Estimates, from a fitted model

ML-estimated band-gap energy [eV]:
Cs2SBr4Fe2: 2.4
Gd0.98Eu0.01Tb0.01Al0.4Fe0.6O3: 2.5
MnIn4As4O: 0.66
Ni4O3: 2.1
Ag3As0.9Sb0.1S3: 2.0
Ag3SeS4: 1.7
Ba3Er2(SbS4)4: 2.1
Ba2CoScAsO3: 0.69
Ag2HgGeS4: 1.8
SrSe3: 1.6
Be2Re6S11: 1.4
BaP2Pb2O8: 4.4
Cs2AgYCl6: 5.4
CsCeGe0.2Si0.8S4: 2.9
GeOS: 4.0
Na2MgGe3O8: 5.0